crystal & symmetry & method & remark & estimated band-gap energy [eV] \\
\hline
Cr2H30C15I10N15O6 & P-1, triclinic & ML-HSE06 & - & 2.22 \\
Pt3Cu12Au & P4/mmm, tetragonal & ML-HSE06 & - & 0.00 \\
OsTeSe & P213 & ML-GW (G₀W₀@r²SCAN) & - & 0.54 \\
Ba3TeO6 & P2_1/m, monoclinic & ML-HSE06 & - & 4.66 \\
C19H24Cl2N2O9 & P1, triclinic & ML-HSE06 & - & 4.04 \\
InGdO6 & R-3 & ML-HSE06 & - & 3.94 \\
BaMnIrO6 & P312 & ML-HSE06 & - & 1.78 \\
PbTi2S6 & C2/m, monoclinic & ML-G0W0 with spin-orbit coupling & - & 0.71 \\
HfCuBRhS5 & P-1, triclinic & ML-HSE06 & - & 0.72 \\
Ca4NiGe3Te4O24 & P312, trigonal & ML-HSE06 & - & 3.68 \\
Mg15PdHf16O48 & P1, triclinic & ML-HSE06 & - & 3.28 \\
RhIrTaO6 & P4_2nm, tetragonal & ML-HSE06 & - & 1.31 \\
YBeSi & P6_3/mmc, hexagonal & ML-HSE06 & - & 0.00 \\
Y16GeC7S8 & P-1, triclinic & ML-GW (G₀W₀@HSE06) & - & 0.50 \\
Mn2SeF2 & Ibam, orthorhombic & ML-HSE06 & - & 2.93 \\
BiAuSe2 & Pnma, orthorhombic & ML-HSE06+D3 & - & 1.23 \\
Zn3(AsO4)2 & Immm & ML-HSE06 & - & 3.87 \\
KSrAsS4 & Pnma, orthorhombic & ML-HSE06 & - & 2.80 \\
AgH2F3 & P21/m & ML-HSE06 & - & 4.28 \\
HfNb2 & P-3m1 & ML-HSE06 & - & 0.00 \\
IrInS & Pbca, orthorhombic & ML-HSE06 & - & 0.91 \\
La3CuBi2S2 & Fdd2, orthorhombic & ML-HSE06 & - & 0.11 \\
EuHgPb & P63mc & ML-HSE06 & - & 0.00 \\
Na2AgCuF8 & P-1 & ML-HSE06 & - & 2.85 \\
FeRhO3 & P6_3/mmc, hexagonal & ML-HSE06 & - & 2.23 \\
Cu2AlCdTeSe3 & Pc, monoclinic & ML-HSEsol & - & 0.00 \\
tetragonal tungsten bronze Sr3Nb5O15 & - & ML-HSE06 & - & 0.00 \\
AgBSO & Pmma & ML-HSE06 & - & 2.37 \\
In2NpBr3F3 & Amm2, orthorhombic & ML-HSE06 & - & 1.33 \\
RbCrOF4 & P-1, triclinic & ML-HSE06 & - & 3.15 \\
Th3P4-type Nd3S4 & - & ML-HSE06 & 4f levels left out & 0.00 \\
HfRe & Pm-3m, cubic & ML-HSE06 & - & 0.00 \\